## Sr8SnW4O16 [Pbcn]
ML-r2SCAN+rVV10 results
formation energy: -2.66 eV per atom

## a-Ga10Si8As42Se40 (at.%)
an ML model of a learned potential results
density: 4.24 g/cm³

## Be2Ge3O8 [P2_1/c]
ML-r2SCAN results
electronic permittivity: 3.50

## RhF3 [R-3c], Fe on Rh's site, in the growth that favours it most
ML-r2SCAN with HSE06 band edges results
remark: further charges may be stable
formation energy with Fermi level in mid gap: 0.21 eV

## orthorhombic SrSnO3 (010)/trigonal SrZn2P2 (10-11), lattice match 2
ML-r2SCAN+rVV10 with HSE06 band edges results
valence offset (film less substrate): -3.04 eV

## Li5Ti4Nb5SiO25 [P1]
ML-r2SCAN results
electronic permittivity: 4.80

## CaGe on diamond(001)
ML-r2SCAN with HSE06 band edges results
remark: this method failed a lab check
electron barrier: 4.24 eV

## GaN (000-1) with a V3Pt overlayer
ML-r2SCAN with HSE06 band edges results
remark: this method failed a lab check
electron barrier: 1.13 eV

## ZnSiAs2 [I-42d], neutral As vacancy, As-rich
ML-r2SCAN results
formation energy: 3.04 eV

## Zn2Mn(PO4)2 [P2_1/c]
ML-r2SCAN+U and HSE06 results
static dielectric constant: 7.3

## LuCu2O4 [P-62m]
ML-HSE06 results
predicted band gap: 0.72 eV

## Ca2MnPt2 [P-3]
ML-r2SCAN results
remark: without LO-TO splitting
highest zone-center phonon: 239 cm⁻¹

## SrIrF6 [R-3]
ML-r2SCAN+U results
hole mass: 16.4 m_e

## GaAsSb (Sb fraction 0.6875)/GaAsSb (Sb fraction 0.75) heterojunction, strained to InP (001)
ML-HSE06+SOC results
remark: this method failed a lab check
electron barrier from the first layer into the second: 0.05 eV

## orthorhombic GeS (100) covered by monoclinic Te2O5 (001), lattice match 2
ML-r2SCAN+rVV10 results
remark: this method failed a lab check
work of separation: 0.39 J/m²

## YNb3Se6 [P6_3/mcm], (0001) facet
ML-BEEF-vdW, on RPBE's structures results
adsorption energy of CO by BEEF-vdW: -0.81 eV